Surrogate-model predictions for known or invented materials (not simulated directly)

ML-r2SCAN meta-GGA run on Sc2O2S in #164, point defect Va_O^0, in the oxygen-rich limit finished: formation energy E_f = 6.30 eV
ML-r2SCAN+rVV10 run on amorphous Bi94Ta4Si2 oxide (remark: a learned potential made the glass) finished: Young's modulus of elasticity = 42.6 GPa
ML-r2SCAN meta-GGA run on interface between Rh and AlGaN2 (10-10) finished: interfacial energy γ = 2.17 J/m²
ML-r2SCAN meta-GGA run on MgP4O11 in #64 finished: formation enthalpy = -2.39 eV/atom
ML-r2SCAN+U run on Ni4ZnO5 in #71 finished: hole eff. mass = 1.45 m₀
ML-r2SCAN meta-GGA run on ErHf3CoN4 in I4/mmm finished: bulk modulus K = 237 GPa
ML-r2SCAN meta-GGA run on MnMg2RbSb4O11 in #160, temp. 300 K finished: lattice thermal conductivity without isotope scattering = 2.58 W/mK
ML-HSE06 hybrid DFT run on Ca12Ta7Cu8SbAs16 in P-42m finished: predicted band gap = 0.08 eV
ML-r2SCAN meta-GGA run on a-Ga31S23Si46 (remark: a learned potential made the glass) finished: dielectric constant κ (static) = 14.6
ML-r2SCAN meta-GGA run on Gd3TiSe5N3O9 in P1, at 300 K finished: lattice thermal conductivity without isotope scattering = 1.39 W/mK
ML-HSE06 hybrid DFT run on Li4BrCl3O4 in #162 finished: predicted band gap = 2.99 eV
ML-r2SCAN meta-GGA run on SrNa2BaP2(021) surface in #5 finished: IP = 2.62 eV
ML-r2SCAN+rVV10 run on amorphous In2O3/Al2O3-doped ZnO (9.4 mol% In2O3 and 7.6 mol% Al2O3) (remark: a learned potential made the glass) finished: formation energy = -1.83 eV/atom
ML-r2SCAN with HSE06 band edges run on interface between ScIn3 and H-terminated diamond (100) (remark: this method failed a lab check) finished: electron injection barrier = 4.80 eV
ML-r2SCAN meta-GGA run on MnAl in Pmma finished: formation enthalpy = -0.27 eV/atom
ML-r2SCAN meta-GGA run on Bi2BaPS3O3 in #6 finished: bulk modulus K = 38.8 GPa